Machine-learning estimates, not calculations

Compound & Theory & Remark & Interfacial work of separation [J/m^2] \\
\hline
Hf5Ge3 (0001) (P63/mcm)/Nb4AlC3 (0001) (P63/mmc) interface & estimated r2SCAN+rVV10 & - & 4.1 \\
Yb (100) (Fm-3m)/W (111) (Im-3m) interface & estimated r2SCAN+rVV10 & - & 2.7 \\
Fm-3m Au(110) on Pm-3m AuZn(110) & estimated r2SCAN+rVV10 & - & 2.4 \\
interface between Be (0001) and NiGe (111) (MnP type) & estimated r2SCAN+rVV10 & this method has passed no lab check, and failed one on pairs that react & 2.3 \\
Pnma TiB(001) on F-43m ZnTe(100) & estimated r2SCAN+rVV10 & this method failed a lab check: work of separation & 2.1 \\
RuAl (100) (Pm-3m)/Ni (100) (Fm-3m) interface & estimated r2SCAN+rVV10 & - & 4.7 \\
TiAl (101) (P4/mmm)/CuBr (100) (F-43m) interface & estimated r2SCAN+rVV10 & this method failed a lab check: work of separation & 1.8 \\
Rh(111) on Al2O3(100) (β-gallia structure) & estimated r2SCAN+rVV10 & this method failed a lab check: a work of adhesion's change between two substrates & 0.8 \\
Rh (100) (Fm-3m)/Li2Te (110) (Fm-3m) interface & estimated r2SCAN+rVV10 & this method failed a lab check: work of separation & 1.8 \\
Fddd RuGa2(001) on P63mc PbI2(0001) & estimated r2SCAN+rVV10 & - & 0.6 \\
P63/mmc Ti(0001) on Pnma CaSnO3(001) & estimated r2SCAN+rVV10 & this method failed a lab check: work of separation & 5.1 \\
Bi4Se3 (0001) (R-3m)/Pt2Si (112) (I4/mmm) interface & estimated r2SCAN+rVV10 & - & 1.1 \\
Re(0001) on SiO2(0001) (quartz structure) & estimated r2SCAN+rVV10 & this method failed a lab check: a work of adhesion's change between two substrates & 0.4 \\
TiAl (001) (P4/mmm)/Ti3Al (0001) (P63/mmc) interface & estimated r2SCAN+rVV10 & - & 4.3 \\
Ir2Si (001) (Pnma)/NdRhO3 (100) (Pnma) interface & estimated r2SCAN+rVV10 & this method failed a lab check: work of separation & 2.9 \\
Ti3O (0001) (P-31c)/TiN (100) (Fm-3m) interface & estimated r2SCAN+rVV10 & - & 3.2 \\
interface between Zr (0001) and MgO (110) (rock salt type) & estimated r2SCAN+rVV10 & this method failed a lab check: a work of adhesion's change between two substrates & 2.5 \\
P63/mcm Hf5Si3(10-10) on Pbca HfO2(010) & estimated r2SCAN+rVV10 & this method failed a lab check: work of separation & 2.8 \\
NbPd3 (001) (I4/mmm)/BaO (100) (Fm-3m) interface & estimated r2SCAN+rVV10 & this method failed a lab check: work of separation & 2.4 \\
Fm-3m Th(111) on Cmc21 Ag2GeS3(110) & estimated r2SCAN+rVV10 & this method failed a lab check: work of separation & 3 \\
Co (110) (Fm-3m)/YSi2 (10-11) (P6/mmm) interface & estimated r2SCAN+rVV10 & - & 3.5 \\
Co2MnSn (100) (Fm-3m)/TaN (100) (Fm-3m) interface & estimated r2SCAN+rVV10 & - & 4.1 \\
P6222 TaGe2(10-11) on Pm-3m PrHg(111) & estimated r2SCAN+rVV10 & - & 2.5 \\
GeSb2Te4 (0001) (R-3m)/KI (100) (Fm-3m) interface & estimated r2SCAN+rVV10 & - & 0.2 \\